{"compound": "TiP₂TeSe₅", "space_group": "Cc, no. 9", "method": "ML-r²SCAN", "mean lattice thermal conductivity with one isotope of each element at 300 K by the Boltzmann equation in r2SCAN [W/(m K)]": 1.51}
{"compound": "Pm2AlRhS4", "space_group": "P312", "system": "temperature: 300", "method": "ML-r²SCAN+rVV10", "mean lattice thermal conductivity with one isotope of each element at 300 K by the Boltzmann equation in r2SCAN [W/(m K)]": 1.79}
{"compound": "Tm2SnS5", "space_group": "Imm2", "system": "temperature: 300", "method": "ML-r²SCAN", "mean lattice thermal conductivity with one isotope of each element at 300 K by the Boltzmann equation in r2SCAN [W/(m K)]": 4.8}
{"compound": "Ca₈Sr₄Te₁₂Se₂₇O₉", "space_group": "P-1, no. 2", "system": "at a temperature of 300 K", "method": "ML-r²SCAN", "isotopically pure lattice thermal conductivity [W/(m K)]": 0.56}
{"compound": "Ba4Y2Ga4O13", "space_group": "C222", "system": "at 300 K", "method": "ML-r²SCAN", "isotopically pure lattice thermal conductivity [W/(m K)]": 1.72}
{"compound": "Bi₃Ag₉Sb₆S₂₀", "space_group": "P-1, no. 2", "method": "ML-r²SCAN+rVV10", "mean lattice thermal conductivity with one isotope of each element at 300 K by the Boltzmann equation in r2SCAN [W/(m K)]": 0.48}
{"compound": "NbSrO₂N", "space_group": "P3, no. 143", "system": "at a temperature of 300 K", "method": "ML-r²SCAN", "isotopically pure lattice thermal conductivity [W/(m K)]": 3.7}
{"compound": "In₂Hg₃O₆", "space_group": "P6₃/mcm, no. 193", "system": "at a temperature of 300 K", "method": "ML-r²SCAN", "isotopically pure lattice thermal conductivity [W/(m K)]": 7.2}
{"compound": "GaAgPoS", "space_group": "I2₁2₁2₁, no. 24", "system": "at a temperature of 300 K", "method": "ML-r²SCAN", "isotopically pure lattice thermal conductivity [W/(m K)]": 0.53}
{"compound": "ErSeO₃Br", "space_group": "Pnma, no. 62", "system": "at a temperature of 300 K", "method": "ML-r²SCAN", "isotopically pure lattice thermal conductivity [W/(m K)]": 1.81}
{"compound": "TiCaK₂O₄", "space_group": "Pmn2₁, no. 31", "system": "at a temperature of 300 K", "method": "ML-r²SCAN", "isotopically pure lattice thermal conductivity [W/(m K)]": 2.31}
{"compound": "Eu₂ClF₃", "space_group": "P3m1, no. 156", "system": "at a temperature of 300 K", "method": "ML-r²SCAN+rVV10", "isotopically pure lattice thermal conductivity [W/(m K)]": 2.44}